Output of a DFT surrogate for possibly hypothetical materials (not first-principles results):

CuMnP2O8 (#11), (011) surface plane, from the bulk band edges by ML-r2SCAN → electron affinity 7.5 eV
film of cubic CoGa(110) on hexagonal Hf2S(0001) by ML-r²SCAN+rVV10 → work function difference (CoGa minus Hf2S) 0.5 eV
BiGa7In16La8Se6S42 (#15), T = 300 K by ML-r²SCAN+rVV10 → frequency at which the normalised accumulated lattice thermal conductivity reaches 90% 76 cm-1
CoNaGeO4 (#11) by ML-r2SCAN → F_vib including zero-point energy at 100 K 75 meV per atom
VOBr3 (#62) by ML-r²SCAN+rVV10 → predicted direct band gap 1.6 eV
intermetallic Y3LaCr8 (#160) by ML-r2SCAN → lowest of the three principal unscreened plasma energies 1.5 eV
CrIrAl (I4mm) by ML-r2SCAN → E_coh (SOC) 5.0 eV/atom
Sn2Ca6PCl (#225) by ML-r²SCAN+rVV10 → density of states effective mass for electrons 0.4 m₀